| Compound | Symmetry | Theory | max. polar LO freq. [cm^-1] |
|---|---|---|---|
| CaFe2Te2Pd2O16 | C2/c | ML-r2SCAN+U and HSE06 | 797 |